ML estimates for real and hypothetical materials:

We ran ML-DFT (r2SCAN) on cubic Ba$_2$InVO$_6$ (No. 225) and found that its bulk over shear modulus is 1.8.

When MnNiVSe4 (P1) is calculated with ML-DFT (r2SCAN), the bulk over shear modulus is 1.8.

We ran ML-DFT (r2SCAN) on Ba2AgIn3 (P3m1) and found that its bulk over shear modulus is 1.9.

When V2IrMn3 (P4/mmm) is calculated with ML-DFT (r2SCAN), the bulk over shear modulus is 1.5.

When rhombohedral Dy$_3$Sc$_6$Cd$_3$Ga$_3$Ni$_4$ (No. 166) is calculated with ML-DFT (r2SCAN), the bulk over shear modulus is 2.1.

When cubic Cu$_3$MgSc$_4$O$_{12}$ (No. 204) is calculated with ML-r2SCAN+U, the bulk over shear modulus is 2.5.

When triclinic Sr$_4$Cu$_4$Br$_{15}$F$_5$ (No. 1) is calculated with ML-DFT (r2SCAN), the bulk over shear modulus is 2.4.

We ran ML-DFT (r2SCAN) on tetragonal Zr$_{12}$Sc$_6$Ti$_2$MnRh$_3$ (No. 123) and found that its bulk over shear modulus is 2.4.

We ran ML-r2SCAN+rVV10 on orthorhombic CuC$_6$N$_2$H$_4$SFe (No. 46) and found that its bulk over shear modulus is 2.5.

We ran ML-DFT (r2SCAN) on rhombohedral Ca$_{20}$Si$_5$Sn$_2$Ge$_3$ (No. 166) and found that its bulk over shear modulus is 1.3.

We ran ML-DFT (r2SCAN) on tetragonal LaGa$_{15}$Fe$_2$Au$_3$ (No. 139) and found that its bulk over shear modulus is 2.4.

When tetragonal Ti$_2$Ni$_9$Al (No. 123) is calculated with ML-DFT (r2SCAN), the bulk over shear modulus is 2.0.

We ran ML-DFT (r2SCAN) on monoclinic Ca$_3$GdMg$_5$BiO$_{11}$ (No. 14) and found that its bulk over shear modulus is 1.7.

When SrPt(AsO4)2 (P-3) is calculated with ML-DFT (r2SCAN), the bulk over shear modulus is 1.7.

We ran ML-DFT (r2SCAN) on cubic YZnPdAu (No. 216) and found that its bulk over shear modulus is 7.0.

We ran ML-DFT (r2SCAN) on Ba4AgPd3 (Pmm2) and found that its bulk over shear modulus is 2.2.

When rhombohedral Sr$_3$LuAl$_8$ (No. 160) is calculated with ML-DFT (r2SCAN), the bulk over shear modulus is 1.3.

When Na2Ba6Ru2V2O17 (P63/mmc) is calculated with ML-DFT (r2SCAN), the bulk over shear modulus is 2.0.

We ran ML-DFT (r2SCAN) on orthorhombic Zr$_3$Ti$_3$Ni$_4$IrOs (No. 47) and found that its bulk over shear modulus is 3.3.

We ran ML-DFT (r2SCAN) on tetragonal Ca$_4$Fe$_8$GeBi$_3$As (No. 119) and found that its bulk over shear modulus is 2.0.

We ran ML-r2SCAN+rVV10 on orthorhombic Cd$_3$Se$_2$S (No. 36) and found that its bulk over shear modulus is 3.9.

When tetragonal La$_2$Pd$_4$ZnSi$_3$ (No. 115) is calculated with ML-DFT (r2SCAN), the bulk over shear modulus is 3.3.

When Sb3O3Se (R-3) is calculated with ML-DFT (r2SCAN), the bulk over shear modulus is 1.5.

We ran ML-DFT (r2SCAN) on monoclinic Na$_3$PaGe$_2$S$_6$ (No. 12) and found that its bulk over shear modulus is 1.7.

When Mg4Tl3Zn7Ni7 (P-3m1) is calculated with ML-DFT (r2SCAN), the bulk over shear modulus is 2.8.

We ran ML-DFT (r2SCAN) on tetragonal Zn$_5$Au$_4$ (No. 88) and found that its bulk over shear modulus is 5.2.

We ran ML-DFT (r2SCAN) on Si7Tc16Ge (I4/mmm) and found that its bulk over shear modulus is 2.3.

When triclinic Ni$_3$(P$_2$O$_7$)$_2$ (No. 1) is calculated with ML-r2SCAN+U, the bulk over shear modulus is 1.5.

When MgPt5 (C2/m) is calculated with ML-DFT (r2SCAN), the bulk over shear modulus is 2.7.

We ran ML-DFT (r2SCAN) on orthorhombic YTi$_2$RuO$_8$ (No. 65) and found that its bulk over shear modulus is 2.3.

When monoclinic C$_{12}$H$_8$GaN$_4$O$_2$ (No. 14) is calculated with ML-r2SCAN+rVV10, the bulk over shear modulus is 2.4.

When hexagonal Li$_6$WSiSe$_8$ (No. 186) is calculated with ML-DFT (r2SCAN), the bulk over shear modulus is 2.5.